Learned estimates of DFT results (not calculations):

formula & space group & method & refractive index at 589 nm \\
\hline
Mg2GaTaN4 & Pmn21 & ML-r2SCAN shifted to the HSE06 gap & 2.28 \\
CsIn$_{3}$F$_{10}$ & #51 & ML-r2SCAN shifted to the HSE06 gap & 1.50 \\
Li2HgBr4 & I-42m & ML-r2SCAN+rVV10 shifted to the HSE06 gap & 1.90 \\
Nb$_{2}$O$_{5}$ & #59 & an ML model of an independent-particle absorption spectrum (r2SCAN, shifted to HSE06's gap) & 2.21 \\
C$_{4}$H$_{2}$F$_{2}$Pt$_{2}$ & #14 & ML-r2SCAN+rVV10 shifted to the HSE06 gap & 2.39 \\
CaZn$_{2}$Cl$_{6}$ & #12 & ML-r2SCAN+rVV10 shifted to the HSE06 gap & 1.76 \\
Rb$_{3}$BiCl$_{6}$ & #14 & ML-r2SCAN+rVV10 shifted to the HSE06 gap & 1.79 \\
Li$_{2}$Ca$_{3}$Mg$_{3}$Ta$_{2}$O$_{12}$ & #167 & ML-r2SCAN shifted to the HSE06 gap & 1.91 \\
Sr5Tm8Zn4O21 & P4mm & ML-r2SCAN shifted to the HSE06 gap & 1.95 \\
Cs2TeCl2Br4 & C2 & ML-r2SCAN+rVV10 shifted to the HSE06 gap & 2.25 \\
(HXe)(CN) & #160 & ML-r2SCAN+rVV10 shifted to the HSE06 gap & 1.86 \\
TlBiF$_{4}$ & #123 & ML-r2SCAN shifted to the HSE06 gap & 1.89 \\
Rh2GaLuBa4O12 & P212121 & ML-r2SCAN+U shifted to the HSE06 gap & 1.87 \\
Al$_{2}$GeO$_{5}$ & #58 & ML-r2SCAN shifted to the HSE06 gap & 1.67 \\
Ce$_{2}$GdBiO$_{7}$ & #174 & ML-r2SCAN shifted to the HSE06 gap & 2.50 \\
EuOCl & #166 & ML-r2SCAN shifted to the HSE06 gap & 1.97 \\
RaCa$_{2}$MnSe$_{4}$ & #63 & ML-r2SCAN+rVV10 shifted to the HSE06 gap & 2.42 \\
WCoLa3O6S3 & P63/m & ML-r2SCAN shifted to the HSE06 gap + SOC & 3.12 \\
K$_{2}$BaP$_{2}$O$_{7}$ & #113 & ML-r2SCAN+U shifted to the HSE06 gap & 1.59 \\
K$_{10}$Al$_{2}$Tl$_{3}$Ga$_{5}$Se$_{20}$ & #1 & ML-r2SCAN+rVV10 shifted to the HSE06 gap & 2.61 \\
K$_{3}$BiCl$_{6}$ & #14 & ML-r2SCAN shifted to the HSE06 gap + SOC & 1.83 \\
Cs3Ra2NpO6 & C2/m & ML-r2SCAN shifted to the HSE06 gap & 1.93 \\
Sr$_{2}$Y$_{2}$Se$_{5}$ & #55 & ML-r2SCAN shifted to the HSE06 gap & 2.56 \\
Ni$_{2}$SiO$_{4}$ & #227 & ML-r2SCAN+U shifted to the HSE06 gap & 1.93 \\